These calculated values have been blurred a little, so none is exact

- α-Al2O3 (R-3c), N on the O site: approximate HSE06 thermodynamic charge transition level (0/-1) from the valence band 3.1 eV
- monoclinic HfO2, indium in place of one hafnium atom next to tantalum at a hafnium site: approximate HSE06 energy of the -1/-2 transition above the valence band top 5.37 eV
- silicon, complex of an Al_Si substitution and Ga replacing a Si atom: approximate HSE06 location of ε(0/-1) above the valence band edge 0.91 eV